{"formula": "AlxGa1−xSb (x = 0.3125)/GaP1−xSbx (x = 0.875), (001) orientation, at the in-plane lattice constant of AlP", "xc": "ML-HSE06 + spin-orbit coupling", "remark": "this method failed a lab check", "conduction band offset ΔE_c (positive if lower in the first layer) [eV]": 0.13}
{"formula": "In0.1875Al0.5625Ga0.25As0.9375Sb0.0625/ZnSe, (110) orientation, at the in-plane lattice constant of Ge", "xc": "ML-HSE06 + spin-orbit coupling", "remark": "this method failed a lab check", "conduction band offset ΔE_c (positive if lower in the first layer) [eV]": -0.20}
{"formula": "Zn0.125Cd0.1875Mg0.6875Se/Al0.6875Ga0.3125As0.625Sb0.375, (110) orientation, at the in-plane lattice constant of InP", "xc": "ML-HSE06 + spin-orbit coupling", "remark": "this method failed a lab check", "conduction band offset ΔE_c (positive if lower in the first layer) [eV]": 0.40}
{"formula": "GaAs1−xPx (x = 0.4375)/Al0.625Ga0.375As0.25P0.75, (001) orientation, at the in-plane lattice constant of GaP", "xc": "ML-HSE06 + spin-orbit coupling", "remark": "this method failed a lab check", "conduction band offset ΔE_c (positive if lower in the first layer) [eV]": -0.38}
{"formula": "InxGa1−xAs (x = 0.25)/In0.875Ga0.125As0.75P0.25, (001) orientation, at the in-plane lattice constant of In0.0625Al0.9375As", "xc": "ML-HSE06 + spin-orbit coupling", "remark": "this method failed a lab check", "conduction band offset ΔE_c (positive if lower in the first layer) [eV]": -0.20}
{"formula": "Zn0.8125Mg0.1875Se0.4375Te0.5625/HgxCd1−xS (x = 0.5), (001) orientation, at the in-plane lattice constant of GaAs", "xc": "ML-HSE06 + spin-orbit coupling", "remark": "this method failed a lab check", "conduction band offset ΔE_c (positive if lower in the first layer) [eV]": -1.55}
{"formula": "Zn0.375Mg0.625Se0.625Te0.375/CdS1−xTex (x = 0.625), (110) orientation, at the in-plane lattice constant of InP", "xc": "ML-HSE06 + spin-orbit coupling", "remark": "this method failed a lab check", "conduction band offset ΔE_c (positive if lower in the first layer) [eV]": -0.73}
{"formula": "In0.25Al0.75As0.875P0.125/GaAs0.375P0.3125Sb0.3125, (001) orientation, at the in-plane lattice constant of InAs", "xc": "ML-HSE06 + spin-orbit coupling", "remark": "this method failed a lab check", "conduction band offset ΔE_c (positive if lower in the first layer) [eV]": -0.40}